A fitted model's guesses for real and hypothetical materials (not first-principles results)

* tetragonal ZrSiS(001) on a BaIn₄O₇(001) [C2/c] substrate: ML-r2SCAN+rVV10 with HSE06 band edges (remark: this method failed a lab check) Φ_Bn 0.15 eV
* hexagonal Ti(0001) on a tetragonal MgSiAs₂(101) substrate: ML-r2SCAN+rVV10 with HSE06 band edges (remark: this method failed a lab check) Φ_Bn 0.67 eV
* hexagonal Pd₂Si(10-10) on a rhombohedral CuAlO₂(11-20) substrate: ML-r2SCAN+rVV10 with HSE06 band edges (remark: this method failed a lab check) Φ_Bn 1.89 eV
* fcc Ag(110) on a monoclinic BiS₂(10-1) substrate: ML-r2SCAN+rVV10 with HSE06 band edges (remark: this method failed a lab check) Φ_Bn 0.43 eV